According to ML-r²SCAN, W3Nb on amorphous ZrO2 (remark: a learned potential made the glass; this method failed a lab check) has an effective work function of 3.97 eV.
According to ML-r²SCAN, largely disordered SbW on amorphous HfSiO4 with 7 O/nm² between them (remark: a learned potential made the glass; this method failed a lab check) has an effective work function of 4.97 eV.
According to ML-r²SCAN, the Co3Al–Al2O3 interface, interfacial oxygen 7 nm⁻² (remark: a learned potential made the glass; this method failed a lab check) has an effective work function of 4.93 eV.
At the ML-r²SCAN level, the crystalline ReBi–HfO2 interface, interfacial oxygen 4.5 nm⁻² (remark: a learned potential made the glass; this method failed a lab check) shows an effective work function of 4.71 eV.
At the ML-r²SCAN level, the Al3Zr–HfO2 interface (remark: a learned potential made the glass; this method failed a lab check) shows an effective work function of 3.49 eV.
At the ML-r²SCAN level, crystalline W3YN4 on amorphous HfO2 with 7 O/nm² between them (remark: a learned potential made the glass; this method failed a lab check) shows an effective work function of 4.51 eV.
According to ML-r²SCAN, crystalline TiYC2 on amorphous SiO2 (remark: a learned potential made the glass; this method failed a lab check) has an effective work function of 3.44 eV.
At the ML-r²SCAN level, the Cd3Si–Al2O3 interface (remark: a learned potential made the glass; this method failed a lab check) shows an effective work function of 3.93 eV.
According to ML-r²SCAN, Bi3Lu on amorphous HfSiO4 (remark: a learned potential made the glass; this method failed a lab check) has an effective work function of 4.04 eV.
According to ML-r²SCAN, the largely disordered Mo–ZrO2 interface, interfacial oxygen 2 nm⁻² (remark: a learned potential made the glass; this method failed a lab check) has an effective work function of 4.06 eV.
According to ML-r²SCAN, the MgSr–HfSiO4 interface (remark: a learned potential made the glass; this method failed a lab check) has an effective work function of 3.62 eV.
At the ML-r²SCAN level, the largely disordered Al3Y–Al2O3 interface (remark: a learned potential made the glass; this method failed a lab check) shows an effective work function of 3.49 eV.
According to ML-r²SCAN, the Ca3Ir–HfO2 interface, interfacial oxygen 4.5 nm⁻² (remark: a learned potential made the glass; this method failed a lab check) has an effective work function of 3.38 eV.
At the ML-r²SCAN level, the crystalline Pt3TiC4–Al2O3 interface (remark: a learned potential made the glass; this method failed a lab check) shows an effective work function of 4.62 eV.
According to ML-r²SCAN, Mn3Ba on amorphous Al2O3 with 7 O/nm² between them (remark: a learned potential made the glass; this method failed a lab check) has an effective work function of 3.42 eV.
According to ML-r²SCAN, the Cu3Au–ZrO2 interface (remark: a learned potential made the glass; this method failed a lab check) has an effective work function of 4.25 eV.